Surrogate-model predictions

formula & method & remark & W_sep [J/m2] \\
\hline
Pm-3m LuMg(110) on P-4m2 InGaAs2(100) [zincblende (110)] & surrogate r²SCAN+rVV10 & this method failed a lab check: work of separation & 2 \\
cubic MgPd(110) with a cubic V3Ge(111) overlayer & surrogate r²SCAN+rVV10 & - & 2.8 \\
HfGeO4(001)–Ni(111) interface & surrogate r²SCAN+rVV10 & this method failed a lab check: a work of adhesion's change between two substrates & 1.3 \\
orthorhombic AuSn4(001) with an orthorhombic Cu2GeTe3(010) overlayer & surrogate r²SCAN+rVV10 & - & 0.6 \\